compound & theory & n-type Schottky barrier height [eV] \\
\hline
Ir(111) on SnO2-ended BaSnO3(001) (cubic perovskite structure) & ML-r2SCAN+rVV10 with HSE06 band edges & 0.39 \\
KBr (001)/Cu (001) interface & ML-r2SCAN+rVV10 with HSE06 band edges & 2.13 \\
YAlO3 (001)/Mo (110) interface & ML-r2SCAN+rVV10 with HSE06 band edges & 3.03 \\
AlPO4 (10−12)/Ta (110) interface & ML-r2SCAN+rVV10 with HSE06 band edges & 2.82 \\
diamond-structured C (110)/CuAu (101) interface & ML-r2SCAN+rVV10 with HSE06 band edges & 4.04 \\
CuAu(101) on Ca-ended CaTiO3(010) (orthorhombic perovskite structure) & ML-r2SCAN+rVV10 with HSE06 band edges & 1.47 \\
In(101) on Li3PO4(110) (lithiophosphate structure) & ML-r2SCAN+rVV10 with HSE06 band edges & 4.43 \\
SnO2 (101)/Sb (0001) interface & ML-r2SCAN+rVV10 with HSE06 band edges & -0.22 \\
Si2N2O (010)/NiAl (110) interface & ML-r2SCAN+rVV10 with HSE06 band edges & 4.09 \\
MgCO3 (10−14)/Zn (0001) interface & ML-r2SCAN+rVV10 with HSE06 band edges & 2.54 \\
Pt3Sn(111) on ZnGa2O4(001) (spinel structure) & ML-r2SCAN+rVV10 with HSE06 band edges & 1.52 \\
Rh(111) on NaTaO3(120) (orthorhombic perovskite structure) & ML-r2SCAN+rVV10 with HSE06 band edges & 0.72 \\
PbWO4 (001)/Rh (001) interface & ML-r2SCAN+rVV10 with HSE06 band edges & 1.91 \\
Ru(0001) on SrMoO4(001) (scheelite structure) & ML-r2SCAN+rVV10 with HSE06 band edges & 1.05 \\
LiYF4 (101)/Ir (111) interface & ML-r2SCAN+rVV10 with HSE06 band edges & 5.00 \\
SnO2 (101)/Au (111) interface & ML-r2SCAN+rVV10 with HSE06 band edges & 0.12 \\